Estimated by a model fitted to DFT

At the ML-HSE06 level, Ta replacing Si adjacent to antisite O on the N sublattice in sinoite (disilicon dinitride oxide) shows a binding energy (positive = bound) for neutral defects of 2.38 eV.
At the ML-estimated HSE06 level, the Cr interstitial adjacent to Zn replacing In in InP (indium phosphide) (remark: shallow levels aren't counted) shows a (1+/0) level relative to the valence band maximum of 0.82 eV.
At the surrogate HSE06 level, Zn replacing In adjacent to Se replacing O in cubic indium oxide (remark: shallow levels aren't counted) shows a (1+/1−) level's depth below the conduction band minimum of 0.71 eV.
At the surrogate HSE06 level, the K interstitial adjacent to the F interstitial in alpha-quartz silica [P3$_2$21, No. 154] shows a binding energy (positive = bound) for F$_\text{i}^{×}$ + K$_\text{i}^{•}$ -> (F$_\text{i}$–K$_\text{i}$)$^{•}$ of 0.4 eV.
According to ML-HSE06, the Be interstitial adjacent to B replacing C in 4H-silicon carbide has a binding energy (positive = bound) for B$_\text{C}$′ + Be$_\text{i}^{×}$ -> (B$_\text{C}$–Be$_\text{i}$)′ of 0.4 eV.
At the ML-estimated HSE06 level, W replacing In adjacent to Mg replacing In in InGaZnO$_4$ (IGZO) [P2/m, No. 10] (ordered alloy) shows a binding energy (positive = bound) for Mg$_\text{In}$′ + W$_\text{In}^{•••}$ -> (Mg$_\text{In}$–W$_\text{In}$)$^{••}$ of 1.13 eV.
At the ML-r2SCAN level, N$_\text{i}$ migration in Ga$_2$O$_3$ (gallium oxide) [C2/m, No. 12] (β-phase, 1- charge state) shows a migration barrier of 1.3 eV.
At the surrogate HSE06 level, Nb on Hf's site next to Sr on Hf's site in HfO2 [Pca21] (remark: shallow levels aren't counted) shows a (2+/1+) level relative to the valence band maximum of 0.54 eV.
According to ML-estimated HSE06, C replacing Si adjacent to Ba replacing Si in zircon-type hafnium silicate has a binding energy (positive = bound) for Ba$_\text{Si}$′′ + C$_\text{Si}^{×}$ -> (Ba$_\text{Si}$–C$_\text{Si}$)′′ of 1.23 eV.
At the estimated HSE06 level, Mn on Zr's site next to S on O's site in HfZrO4 [Pc] (an ordered alloy) shows a binding energy (positive = bound) for Mn$_\text{Zr}$′′′′ + S$_\text{O}^{×}$ -> (Mn$_\text{Zr}$–S$_\text{O}$)′′′′ of 0.96 eV.
According to estimated HSE06, vanadium migration by the interstitial mechanism in SnO [P4/nmm] (tetragonal, charge +2) has a migration barrier of 1.01 eV.
At the ML-estimated HSE06 level, Sc replacing W adjacent to Br replacing S in tungstenite (tungsten disulfide) [P6$_3$/mmc, No. 194] shows a binding energy (positive = bound) for Fermi level in the middle of the gap of 1.22 eV.
According to surrogate HSE06, the vanadium interstitial adjacent to Sn replacing Ga in GaAs (gallium arsenide) (remark: shallow levels aren't counted) has a (3+/2+) level relative to the valence band maximum of 0.07 eV.
At the ML-estimated HSE06 level, Si replacing Ga adjacent to Ca replacing Ga in CuAu-I ordered In$_{0.5}$Ga$_{0.5}$As (ordered alloy) shows a binding energy (positive = bound) for Ca$_\text{Ga}$′ + Si$_\text{Ga}^{•}$ -> (Ca$_\text{Ga}$–Si$_\text{Ga}$)$^{×}$ of 0.35 eV.
At the ML-predicted HSE06 level, a N self-interstitial adjacent to Li replacing Ga in GaN (gallium nitride) shows a binding energy (positive = bound) for Li$_\text{Ga}$′′ + N$_\text{i}^{•}$ -> (Li$_\text{Ga}$–N$_\text{i}$)′ of 2.26 eV.
At the ML-estimated HSE06 level, the Cl interstitial adjacent to a Sb substitutional in Ge (germanium) shows a binding energy (positive = bound) for Sb$_\text{Ge}^{•}$ + Cl$_\text{i}^{×}$ -> (Sb$_\text{Ge}$–Cl$_\text{i}$)$^{•}$ of 0 eV.
At the ML-predicted HSE06 level, the Cr interstitial adjacent to a Te substitutional in Si (silicon) (remark: shallow levels aren't counted) shows a (2+/1+) level relative to the valence band maximum of 0.47 eV.
According to surrogate r2SCAN, Pd$_\text{i}$ migration in BAs (boron arsenide) [F$\bar{4}$3m, No. 216] (zinc-blende, 1+ charge state) has a migration barrier of 0.96 eV.
According to ML-estimated HSE06, Nb replacing Be adjacent to Hf replacing Be in bromellite (beryllium oxide) (remark: shallow levels aren't counted) has a (4+/3+) level relative to the valence band maximum of 2.45 eV.
At the ML-estimated HSE06 level, Zn replacing Mo adjacent to Ta replacing Mo in 2H-molybdenum disulfide shows a binding energy (positive = bound) for Fermi level at the valence band maximum of 0.33 eV.
According to ML-estimated HSE06, B on Ti's site next to Zn on Ti's site in rutile TiO2 [P42/mnm] (remark: shallow levels aren't counted) has a (1−/3−) level's depth below the conduction band minimum of 2.5 eV.
At the surrogate HSE06 level, Zr on Sc's site next to interstitial vanadium (V, which isn't a vacancy) in cubic Sc2O3 [Ia-3] (remark: shallow levels aren't counted) shows a (3+/2+) level relative to the valence band maximum of 3.17 eV.
According to surrogate HSE06, Fe replacing Al adjacent to Be replacing Al in AlN (aluminum nitride) has a binding energy (positive = bound) for Fermi level in the middle of the gap of 0.11 eV.
At the ML-HSE06 level, F replacing O adjacent to Be replacing Al in α-alumina shows a binding energy (positive = bound) for Be$_\text{Al}$′ + F$_\text{O}^{•}$ -> (Be$_\text{Al}$–F$_\text{O}$)$^{×}$ of 1.02 eV.